Crystal & Theory & Remark & Predicted Tauc gap energy ET [eV] \\
\hline
amorphous Ge21As14Se65 & ML-r2SCAN with HSE06's shift & a learned potential made the glass; this method failed a lab check & 1.7 \\
amorphous Se78Y22 oxynitride with 33% N & ML-r2SCAN with HSE06's shift & a learned potential made the glass; this method failed a lab check & 3.5 \\
non-crystalline (SiO2)0.802(B2O3)0.13(BaO)0.068 & ML-r2SCAN with HSE06's shift & a learned potential made the glass; this method failed a lab check & 7.3 \\
amorphous Hf59Al32Si9 oxynitride with 25% N & ML-r2SCAN with HSE06's shift & a learned potential made the glass; this method failed a lab check & 4.1 \\